Estimated by a model fitted to DFT

Compound	Theory	Remark	Interface separation energy [J m-2]
Fm-3m HgPo(110) on C2/m CuAl(11-2)	ML-estimated r²SCAN+rVV10	-	1.79
PdHg(110) deposited on AlSb(110)	ML-estimated r²SCAN+rVV10	this method failed a lab check: work of separation	1.22
I-42m Cu2CdGeTe4(001) on P4mm BaTiO3(100)	ML-estimated r²SCAN+rVV10	-	0.5
ScAl3(100) deposited on LaCu2(10-11)	ML-estimated r²SCAN+rVV10	-	2.55